Approximate values from a learned model for possibly hypothetical materials (not first-principles results):

[ML-r²SCAN+rVV10] tetragonal Cs2K3O6Pu [I-4], temperature: 300: average LTC at 300 K excluding isotope scattering, from r2SCAN Boltzmann transport calculations = 1.0 W/(m K)
[ML-DFT-r2SCAN] trigonal K3N11P6 [P-31c], at 300 K: monoisotopic lattice thermal conductivity = 6 W/(m K)
[ML-DFT-r2SCAN] orthorhombic InS [Pnnm], at 300 K: monoisotopic lattice thermal conductivity = 6 W/(m K)
[ML-DFT-r2SCAN] triclinic InMoO9Y3 [P-1]: average LTC at 300 K excluding isotope scattering, from r2SCAN Boltzmann transport calculations = 2.6 W/(m K)
[ML-r²SCAN+rVV10] RhSbTe [C2/c], at 300 K: monoisotopic lattice thermal conductivity = 16 W/(m K)
[ML-r²SCAN+rVV10] NbFeSb [F-43m], at 300 K: monoisotopic lattice thermal conductivity = 34 W/(m K)
[ML-DFT-r2SCAN] orthorhombic BNaO2 [Pca21]: average LTC at 300 K excluding isotope scattering, from r2SCAN Boltzmann transport calculations = 4 W/(m K)
[ML-r²SCAN+U] triclinic Ba2F18Ni7 [P-1], at 300 K: monoisotopic lattice thermal conductivity = 2.9 W/(m K)
[ML-DFT-r2SCAN] monoclinic Ga3LaO6 [C2/c], at 300 K: monoisotopic lattice thermal conductivity = 4 W/(m K)
[ML-DFT-r2SCAN] monoclinic Fr2MnPdSb4Se9 [P21]: average LTC at 300 K excluding isotope scattering, from r2SCAN Boltzmann transport calculations = 0.4 W/(m K)
[ML-r²SCAN+rVV10] CaIn2As2 [R-3m], at 300 K: monoisotopic lattice thermal conductivity = 5 W/(m K)
[ML-DFT-r2SCAN] orthorhombic O2Th [Pmn21], at 300 K: monoisotopic lattice thermal conductivity = 7 W/(m K)
[ML-r²SCAN+U] hexagonal AlF6LiV [P-6], at 300 K: monoisotopic lattice thermal conductivity = 6 W/(m K)
[ML-DFT-r2SCAN] orthorhombic CdCsF6Ga [Imma], at 300 K: monoisotopic lattice thermal conductivity = 1.0 W/(m K)
[ML-DFT-r2SCAN] orthorhombic LiSbSe2 [Pnma]: average LTC at 300 K excluding isotope scattering, from r2SCAN Boltzmann transport calculations = 1.4 W/(m K)
[ML-r²SCAN+rVV10] Cs2RhAs2 [Cmcm], temperature: 300: average LTC at 300 K excluding isotope scattering, from r2SCAN Boltzmann transport calculations = 0.7 W/(m K)
[ML-DFT-r2SCAN] triclinic Hf7O48PtSi15Ta [P1], temperature: 300: average LTC at 300 K excluding isotope scattering, from r2SCAN Boltzmann transport calculations = 4 W/(m K)
[ML-DFT-r2SCAN] Ca3Al3SbGe2O14 [P321], at 300 K: monoisotopic lattice thermal conductivity = 1.5 W/(m K)
[ML-DFT-r2SCAN] monoclinic AcO19Sb7 [C2], temperature: 300: average LTC at 300 K excluding isotope scattering, from r2SCAN Boltzmann transport calculations = 6 W/(m K)
[ML-DFT-r2SCAN] tetragonal AcCdOSb [P4/nmm], at 300 K: monoisotopic lattice thermal conductivity = 2.8 W/(m K)
[ML-r²SCAN+rVV10] monoclinic As3Mg2PPb2 [C2], temperature: 300: average LTC at 300 K excluding isotope scattering, from r2SCAN Boltzmann transport calculations = 6 W/(m K)
[ML-DFT-r2SCAN] C30H22F10N2O4 [P-1], at 300 K: monoisotopic lattice thermal conductivity = 1.4 W/(m K)
[ML-r²SCAN+rVV10] MgCd7Te7S [P-1], at 300 K: monoisotopic lattice thermal conductivity = 2.3 W/(m K)
[ML-r²SCAN+rVV10] GaAsO3 [P-1], at 300 K: monoisotopic lattice thermal conductivity = 5 W/(m K)
[ML-DFT-r2SCAN] orthorhombic Ge2IrLu4O12 [Pmmn]: average LTC at 300 K excluding isotope scattering, from r2SCAN Boltzmann transport calculations = 11 W/(m K)
[ML-r²SCAN+U] orthorhombic Ba3Bi2F20Mn6O2 [Pnn2], at 300 K: monoisotopic lattice thermal conductivity = 1.0 W/(m K)
[ML-r²SCAN+rVV10] orthorhombic P2PdRb2 [Cmcm], at 300 K: monoisotopic lattice thermal conductivity = 1.0 W/(m K)
[ML-DFT-r2SCAN] orthorhombic Cu3S2TaTe2 [Cmm2], temperature: 300: average LTC at 300 K excluding isotope scattering, from r2SCAN Boltzmann transport calculations = 5 W/(m K)
[ML-DFT-r2SCAN] trigonal O6PdRaTe [P312], at 300 K: monoisotopic lattice thermal conductivity = 8 W/(m K)
[ML-r²SCAN+rVV10] monoclinic IrSbTe [P21/c], temperature: 300: average LTC at 300 K excluding isotope scattering, from r2SCAN Boltzmann transport calculations = 21 W/(m K)
[ML-r²SCAN+U] Mg2MnAsO6 [P1], at 300 K: monoisotopic lattice thermal conductivity = 12 W/(m K)
[ML-DFT-r2SCAN] hexagonal Ba3C3N3Rh [P63/m], at 300 K: monoisotopic lattice thermal conductivity = 1.9 W/(m K)